Task: estimate the ML-DFT-r2SCAN result for ScSbS4 [Cmce].
Answer: Debye temperature of the mean phonon frequency 406 K

Task: estimate the ML-DFT-r2SCAN result for orthorhombic BaRhBi2 [#63].
Answer: states at the Fermi level 0.438 per eV per atom

Q: What does ML-r²SCAN+rVV10 give for Mg2CdZnS4 [I-42m]?
A: The elastic constant (C66) is 32.8 GPa.

Q: What does ML-r²SCAN+rVV10 give for rhombohedral RbY5Ti3Te21 [#160]?
A: The Poisson ratio is 0.258.

Task: estimate the ML-DFT-r2SCAN result for a (1 1 0)-oriented surface of orthorhombic Mg2AsN3 [#36] (from the bulk band edges).
Answer: electron affinity 2.54 eV

Task: estimate the ML-r²SCAN+rVV10 result for monoclinic KTlZnCl4 [#11].
Answer: distance to the next valence band 0.008 eV

Task: estimate the ML-r²SCAN+rVV10 and r²SCAN result for rhombohedral ordered Bi2Se1.5S1.5 [#160].
Answer: elastic constant (C44) 16.3 GPa

Q: What does ML-DFT-r2SCAN give for tetragonal Sr5InAl2 [#140]?
A: The wavelength (dip in reflectance) is 529 nm.